A fitted model's guesses for possibly hypothetical materials (not simulated directly):

C₁₁H₁₁F₃N₂O₃Te (P1̄) | ML-r2SCAN+rVV10 | CBM effective mass: 6.2 mₑ
NaGaSiO₄ (I4̄m2) | ML-r2SCAN meta-GGA | CBM effective mass: 0.46 mₑ